Estimates for ideal, clean interfaces

At the estimated r2SCAN+rVV10 level, rhombohedral GeSb$_2$Te$_4$(0001)/α-Li$_3$N(10$\bar{1}$0) shows a work of separation of 0.6 J/m².
At the estimated r2SCAN+rVV10 level, bcc Nb(110)/rhombohedral Ni$_3$S$_2$(10$\bar{1}$1) shows a work of separation of 3.5 J/m².
According to estimated r2SCAN+rVV10, hexagonal AuSn(10$\bar{1}$1)/orthorhombic ThSe$_2$(100) (remark: this method failed a lab check: work of separation) has a work of separation of 0.6 J/m².
At the estimated r2SCAN+rVV10 level, Pm-3m HoRh(110) on Pbcn W2C(010) shows a work of separation of 3.9 J/m².
At the estimated r2SCAN+rVV10 level, hexagonal Hf(0001)/cubic Mo$_3$Ga(110) shows a work of separation of 4.6 J/m².
According to estimated r2SCAN+rVV10, L21 Co$_2$FeAl(100)/tetragonal MoSi$_2$(001) has a work of separation of 4.5 J/m².
According to estimated r2SCAN+rVV10, cubic LaTe(100)/cubic ScF$_3$(100) (remark: this method failed a lab check: work of separation) has a work of separation of 0.7 J/m².
According to estimated r2SCAN+rVV10, Fm-3m LaS(100) on Fm-3m Ir(111) has a work of separation of 2.9 J/m².